Estimates for ideal, clean interfaces

ML-r2SCAN+rVV10 predicts that Fm-3m LaTe(100) on Fm-3m TaC(100) has a work of interfacial separation of 1.41 J/m2.

ML-r2SCAN+rVV10 predicts that cubic CaF₂ (110)/orthorhombic NaMgF₃ (001) has a work of interfacial separation of 0.75 J/m2.

ML-r2SCAN+rVV10 predicts that F-43m GaP(111)B on P4mm BaTiO3(100) has a work of interfacial separation of 1.12 J/m2.

ML-r2SCAN+rVV10 predicts that cubic Ac (110)/InSe (0001) (P6̄m2) (remark: this method failed a lab check: work of separation) has a work of interfacial separation of 1.87 J/m2.

ML-r2SCAN+rVV10 gives tetragonal Pt₂Si (101)/tetragonal SrBr₂ (100) (remark: this method failed a lab check: work of separation) a work of interfacial separation of 0.77 J/m2.

ML-r2SCAN+rVV10 predicts that tetragonal Ta₃B₂ (100)/rhombohedral CaGa₂As₂ (101̄4) (remark: this method failed a lab check: work of separation) has a work of interfacial separation of 1.87 J/m2.

ML-r2SCAN+rVV10 predicts that tetragonal IrO₂ (100)/cubic TiC (100) has a work of interfacial separation of 3.04 J/m2.

ML-r2SCAN+rVV10 predicts that P2/c YTaO4(001) on I41/a CaMoO4(001) has a work of interfacial separation of 1.66 J/m2.

ML-r2SCAN+rVV10 gives Fm-3m Ag(111) on I-42m NiSi3P4(102) (remark: this method failed a lab check: work of separation) a work of interfacial separation of 1.46 J/m2.

ML-r2SCAN+rVV10 predicts that tetragonal Pt₂Si (101)/orthorhombic NbB (010) has a work of interfacial separation of 4.28 J/m2.

ML-r2SCAN+rVV10 predicts that tetragonal MgTa₂O₆ (101)/monoclinic InNbO₄ (010) has a work of interfacial separation of 1.12 J/m2.

ML-r2SCAN+rVV10 gives cubic SrMg (100)/hexagonal NbAu₂ (112̄0) a work of interfacial separation of 2.77 J/m2.

ML-r2SCAN+rVV10 gives Pnma Ni3B(001) on P-3m1 Ag2BaS2(10-11) (remark: this method failed a lab check: work of separation) a work of interfacial separation of 1.95 J/m2.

ML-r2SCAN+rVV10 predicts that trigonal Cs₂PtC₂ (101̄0)/monoclinic Mg₃P₂O₈ (011) has a work of interfacial separation of 0.29 J/m2.

ML-r2SCAN+rVV10 predicts that cubic FeSi (110)/monoclinic HgCdO₂ (010) has a work of interfacial separation of 2.7 J/m2.

ML-r2SCAN+rVV10 predicts that cubic Al (110)/tetragonal Sr₃Ti₂O₇ (001) (remark: this method failed a lab check: work of separation) has a work of interfacial separation of 1.13 J/m2.

ML-r2SCAN+rVV10 predicts that hexagonal V₂GaC (0001)/tetragonal CuAlTe₂ (001) (remark: this method failed a lab check: work of separation) has a work of interfacial separation of 2.62 J/m2.

ML-r2SCAN+rVV10 gives cubic LuMg (100)/cubic Y₂Ti₂O₇ (100) (remark: this method failed a lab check: work of separation) a work of interfacial separation of 2.31 J/m2.

ML-r2SCAN+rVV10 gives trigonal PtTe₂ (0001)/cubic PbF₂ (111) (remark: this method failed a lab check: work of separation) a work of interfacial separation of 0.4 J/m2.

ML-r2SCAN+rVV10 predicts that P6/mmm CoSn(0001) on P63/mmc Mg(10-10) has a work of interfacial separation of 2.44 J/m2.

ML-r2SCAN+rVV10 predicts that cubic ScNi₂ (100)/hexagonal WN (0001) has a work of interfacial separation of 5.02 J/m2.

ML-r2SCAN+rVV10 gives cubic Li (110)/rhombohedral RbHoO₂ (101̄4) (remark: this method failed a lab check: work of separation) a work of interfacial separation of 0.81 J/m2.

ML-r2SCAN+rVV10 gives tetragonal Zr₃Te (100)/tetragonal TiAl (101) a work of interfacial separation of 2.86 J/m2.

ML-r2SCAN+rVV10 gives monoclinic As₂Te₃ (001)/orthorhombic Li₃PO₄ (100) a work of interfacial separation of 0.24 J/m2.

ML-r2SCAN+rVV10 gives Pm-3m NiAl(110) on I41/amd YSi2(001) a work of interfacial separation of 2.52 J/m2.

ML-r2SCAN+rVV10 predicts that monoclinic Ni₃Sn₄ (100)/cubic PtSn₂ (111) has a work of interfacial separation of 1.95 J/m2.

ML-r2SCAN+rVV10 gives tetragonal WB (001)/orthorhombic LiC (101) (remark: this method failed a lab check: work of separation) a work of interfacial separation of 1.08 J/m2.

ML-r2SCAN+rVV10 predicts that orthorhombic NiB (111)/orthorhombic GeS (100) (remark: this method failed a lab check: work of separation) has a work of interfacial separation of 0.67 J/m2.

ML-r2SCAN+rVV10 predicts that P63/mmc Zr2InN(0001) on P4/mmm Sr2Nb5O9(001) has a work of interfacial separation of 2.62 J/m2.

ML-r2SCAN+rVV10 gives rhombohedral Pt₃Te₄ (0001)/cubic BaSe (100) (remark: this method failed a lab check: work of separation) a work of interfacial separation of 0.44 J/m2.

ML-r2SCAN+rVV10 gives cubic LiZn (111)/cubic Nb₃Pt (111) a work of interfacial separation of 2.98 J/m2.

ML-r2SCAN+rVV10 predicts that tetragonal TiGa₃ (001)/rhombohedral RbLaO₂ (101̄4) (remark: this method failed a lab check: work of separation) has a work of interfacial separation of 1.26 J/m2.